Surrogate-model predictions

We ran estimated HSE06 on Sn on Si's site next to interstitial Mn in β-Si3N4 (P63/m) (remark: shallow levels aren't counted) and found that its transition level ε(-2/-3) measured from the VBM is 5.63 eV.
We ran surrogate HSE06 on a titanium–vacancy defect pair (TiZn–VZn) in zinc telluride (F-43m, #216) (remark: shallow levels aren't counted) and found that its acceptor ionization energy (0/-1) is 1.01 eV.
We ran ML-HSE06 on S on Si's site next to interstitial vanadium (V, which isn't a vacancy) in diamond cubic Si (Fd-3m) and found that its complex binding energy for S_{Si}^0 + vanadium_{i}^+1 -> (S_{Si}–vanadium_{i})^+1 (> 0 is attractive) is 1.6 eV.
We ran ML-HSE06 on As on O's site next to F on O's site in bixbyite In2O3 (Ia-3) (remark: shallow levels aren't counted) and found that its transition level ε(+4/+2) measured from the VBM is 1.28 eV.
When a copper–carbon defect pair (Cu_{Ga}–C_{i}) in zinc-blende gallium arsenide is calculated with ML-predicted HSE06, the complex binding energy for Cu_{Ga}^-1 + C_{i}^0 -> (Cu_{Ga}–C_{i})^-1 (> 0 is attractive) is 0.94 eV.
We ran surrogate HSE06 on a hafnium–tungsten defect pair (HfGa–WGa) in β-gallium(III) oxide and found that its complex binding energy for Hf_{Ga}^+1 + W_{Ga}^0 -> (Hf_{Ga}–W_{Ga})^+1 (> 0 is attractive) is 0.07 eV.
When Ge_{i} migration in fluorite-type calcium fluoride (q = 0) is calculated with ML-r²SCAN, the migration barrier is 0.9 eV.
We ran surrogate HSE06 on an arsenic–copper defect pair (As_{O}–Cu_{i}) in monoclinic hafnia and found that its complex binding energy for neutral defects (> 0 is attractive) is 3.66 eV.
When a calcium–gallium defect pair (CaLa–GaLa) in hexagonal lanthana is calculated with estimated HSE06, the complex binding energy for n-type limit, E_F = E_c (> 0 is attractive) is -0.07 eV.
We ran ML-predicted HSE06 on a silver–calcium defect pair (AgAl–CaAl) in alpha-aluminum oxide (R-3c, #167) and found that its complex binding energy for Ag_{Al}^0 + Ca_{Al}^-1 -> (Ag_{Al}–Ca_{Al})^-1 (> 0 is attractive) is 0.69 eV.
When an iron–carbon defect pair (Fe_{Al}–C_{i}) in wurtzite aluminum nitride is calculated with estimated HSE06, the complex binding energy for Fe_{Al}^-1 + C_{i}^-1 -> (Fe_{Al}–C_{i})^-2 (> 0 is attractive) is 0.7 eV.
When the fluorine–vacancy pair moving on the oxygen sublattice in anatase titanium dioxide (q = +1) is calculated with ML-estimated HSE06, the migration barrier is 2.37 eV.
We ran estimated HSE06 on a copper–vacancy defect pair (CuGe–VO) in alpha-quartz germania and found that its complex binding energy for Cu_{Ge}^-1 + v_{O}^+2 -> (Cu_{Ge}–v_{O})^+1 (> 0 is attractive) is 2.99 eV.
We ran estimated HSE06 on a germanium–oxygen defect pair (Ge_{In}–O_{i}) in IGZO (P2/m, #10) (alloy with ordered site occupancy) and found that its complex binding energy for n-type limit, E_F = E_c (> 0 is attractive) is 0.85 eV.
We ran ML-predicted HSE06 on a fluorine–sulfur defect pair (FP–SP) in zinc-blende gallium phosphide (F-43m, #216) (remark: shallow levels aren't counted) and found that its transition level ε(+1/-1) measured from the VBM is 1.62 eV.
When Co_{i} migration in 4H-silicon carbide (q = +3) is calculated with ML-predicted r²SCAN, the migration barrier is 3.09 eV.
We ran ML-HSE06 on a germanium–cobalt defect pair (Ge_{Sn}–Co_{i}) in cassiterite (tin dioxide) (remark: shallow levels aren't counted) and found that its transition level ε(+3/+2) measured down from the CBM is 2.16 eV.
When a phosphorus–zirconium defect pair (PY–ZrY) in cubic yttria is calculated with surrogate HSE06, the complex binding energy for P_{Y}^0 + Zr_{Y}^+1 -> (P_{Y}–Zr_{Y})^+1 (> 0 is attractive) is 0.43 eV.
We ran surrogate HSE06 on a manganese–vacancy defect pair (MnLa–VAl) in rhombohedral LAO (R-3c, #167) and found that its complex binding energy for Mn_{La}^+1 + v_{Al}^+1 -> (Mn_{La}–v_{Al})^+2 (> 0 is attractive) is 0.73 eV.
When Al on Hf's site next to interstitial Be in HfZrO4 (Pc) (an ordered alloy) is calculated with ML-predicted HSE06, the complex binding energy for Al_{Hf}^0 + Be_{i}^+2 -> (Al_{Hf}–Be_{i})^+2 (> 0 is attractive) is 0.74 eV.
We ran ML-predicted HSE06 on magnesium on a lattice site next to interstitial vanadium in diamond (carbon) and found that its complex binding energy for Mg_{C}^0 + vanadium_{i}^+2 -> (Mg_{C}–vanadium_{i})^+2 (> 0 is attractive) is 3.91 eV.
We ran ML-HSE06 on As on Ge's site next to interstitial Cu in zinc-blende SiGe (F-43m) (an ordered alloy) and found that its complex binding energy for E_F = E_v + E_g/2 (> 0 is attractive) is -0.27 eV.
When a zirconium–carbon defect pair (Zr_{B}–C_{i}) in c-boron arsenide is calculated with ML-HSE06, the complex binding energy for E_F = E_v + E_g/2 (> 0 is attractive) is 0.53 eV.
When an indium–tungsten defect pair (InHf–WHf) in hafnium silicate (I4_1/amd, #141) is calculated with ML-predicted HSE06, the complex binding energy for In_{Hf}^-1 + W_{Hf}^+1 -> (In_{Hf}–W_{Hf})^0 (> 0 is attractive) is 0.29 eV.
We ran ML-estimated HSE06 on a hafnium–hydrogen defect pair (Hf_{Ga}–H_{i}) in wurtzite gallium nitride (P6_3mc, #186) and found that its complex binding energy for E_F = E_v + E_g/2 (> 0 is attractive) is -0.27 eV.
When a copper–selenium defect pair (CuZr–SeO) in monoclinic zirconium dioxide (P2_1/c, #14) is calculated with ML-predicted HSE06, the complex binding energy for Cu_{Zr}^-3 + Se_{O}^0 -> (Cu_{Zr}–Se_{O})^-3 (> 0 is attractive) is 1.27 eV.
When the carbon–vacancy pair moving on the oxygen sublattice in bixbyite scandia (q = 0) is calculated with ML-estimated r²SCAN, the migration barrier is 2.05 eV.
We ran ML-predicted HSE06 on a tantalum–zinc defect pair (TaSi–ZnSi) in zirconium silicate (I4_1/amd, #141) and found that its complex binding energy for Ta_{Si}^0 + Zn_{Si}^-2 -> (Ta_{Si}–Zn_{Si})^-2 (> 0 is attractive) is 0.21 eV.
We ran estimated r²SCAN on Sn_{i} migration in zinc-blende ZnSe (q = 0) and found that its migration barrier is 0.72 eV.
When an arsenic–fluorine defect pair (As_{Sb}–F_{i}) in cubic gallium antimonide is calculated with ML-predicted HSE06, the complex binding energy for neutral defects (> 0 is attractive) is 0.1 eV.